Surrogate-model predictions

| compound | functional | remark | result |
|---|---|---|---|
| MgCu₂ (100) [Fd3̄m]/tantalum nitride (100) [Fm3̄m] interface | ML-estimated r2SCAN+rVV10 | - | interface separation energy 1.81 J m-2 |
| Bi₂Al₄O₉ (001) [Pbam]/SrTiN₂ (001) [P4/nmm] interface | ML-estimated r2SCAN+rVV10 | - | interface separation energy 0.91 J m-2 |
| tin (110) [I4₁/amd]/CaCd₂P₂ (101̄1) [P3̄m1] interface | ML-estimated r2SCAN+rVV10 | this method failed a lab check: work of separation | interface separation energy 0.67 J m-2 |
| P4/nmm TaMoN(001) on I4/mmm In(101) | ML-estimated r2SCAN+rVV10 | - | interface separation energy 1.27 J m-2 |
| NdGa₂ (0001) [P6/mmm]/palladium silicide (0001) [P6̄2m] interface | ML-estimated r2SCAN+rVV10 | - | interface separation energy 2.91 J m-2 |
| dihafnium sulfide (101̄2) [P6₃/mmc]/indium oxyfluoride (011) [Fddd] interface | ML-estimated r2SCAN+rVV10 | this method failed a lab check: work of separation | interface separation energy 3.24 J m-2 |
| P-6m2 MoC(10-10) on Cmcm Pd3S(001) | ML-estimated r2SCAN+rVV10 | - | interface separation energy 3.16 J m-2 |
| gold (111) bonded to YB-terminated aluminium diboride-structured yttrium diboride (112̄1) | ML-estimated r2SCAN+rVV10 | this method has passed no lab check, and failed one on pairs that react | work of interfacial separation per unit area 2.48 J m-2 |
| Pnma MoGe2(101) on Pm-3m LuPd(100) | ML-estimated r2SCAN+rVV10 | - | interface separation energy 3.57 J m-2 |
| I-4 Ni3P(110) on Pm-3m YPd3(100) | ML-estimated r2SCAN+rVV10 | - | interface separation energy 2.96 J m-2 |
| boron arsenide (110) [F4̄3m]/silver oxide (100) [Pn3̄m] interface | ML-estimated r2SCAN+rVV10 | - | interface separation energy 2.28 J m-2 |
| Pm-3n W(100) on F-43m NdPdBi(100) | ML-estimated r2SCAN+rVV10 | this method failed a lab check: work of separation | interface separation energy 3.21 J m-2 |
| potassium sulfate (001) [Pnma]/copper tantalum sulfide (110) [P4̄3m] interface | ML-estimated r2SCAN+rVV10 | - | interface separation energy 0.69 J m-2 |
| Pm-3m LaZn(111) on Im-3m Li(110) | ML-estimated r2SCAN+rVV10 | - | interface separation energy 1.31 J m-2 |
| Cmmm Nb5B6(010) on P42/mnm IrO2(110) | ML-estimated r2SCAN+rVV10 | - | interface separation energy 5.18 J m-2 |
| silver (111) [Fm3̄m]/SmRh (100) [Pm3̄m] interface | ML-estimated r2SCAN+rVV10 | - | interface separation energy 2.74 J m-2 |
| scandium trialuminide (111) [Pm3̄m]/tantalum digermanide (0001) [P6₂22] interface | ML-estimated r2SCAN+rVV10 | - | interface separation energy 2.97 J m-2 |
| tantalum trisulfide (101̄) [P2₁/m]/indium nitride (101̄0) [P6₃mc] interface | ML-estimated r2SCAN+rVV10 | this method failed a lab check: work of separation | interface separation energy 0.56 J m-2 |
| lanthanum monoselenide (100) [Fm3̄m]/scandium monoselenide (100) [Fm3̄m] interface | ML-estimated r2SCAN+rVV10 | - | interface separation energy 0.59 J m-2 |
| tantalum nitride (112̄0) [P6̄m2]/thorium oxytelluride (001) [P4/nmm] interface | ML-estimated r2SCAN+rVV10 | this method failed a lab check: work of separation | interface separation energy 1.11 J m-2 |
| cobalt (0001) bonded to rock salt-structured strontium oxide (001) | ML-estimated r2SCAN+rVV10 | this method failed a lab check: a work of adhesion's change between two substrates | work of interfacial separation per unit area 1.03 J m-2 |
| chromium (111) [Im3̄m]/tantalum digermanide (0001) [P6₂22] interface | ML-estimated r2SCAN+rVV10 | - | interface separation energy 3.31 J m-2 |
| lead (111) bonded to zircon-structured yttrium orthovanadate (110) | ML-estimated r2SCAN+rVV10 | this method failed a lab check: a work of adhesion's change between two substrates | work of interfacial separation per unit area 0.45 J m-2 |
| TaNi₃ (001) [Pmmn]/discandium carbide (0001) [P3̄m1] interface | ML-estimated r2SCAN+rVV10 | - | interface separation energy 3.84 J m-2 |